Rough figures, taken from calculations and perturbed at random

approximate HSE06 predicts that N substituting for O immediately neighbouring B at a site normally held by Si in α-quartz SiO2 has a 0/-1 level relative to the VBM of 3.91 eV.
approximate HSE06 gives a single Ba atom replacing Hf with W at a site normally held by Hf as its nearest neighbour in monoclinic HfO2 (space group P21/c) (remark: the host may rearrange around Ba_Hf–W_Hf(+2)) a +2/+1 level, VBM-referenced of 0.83 eV.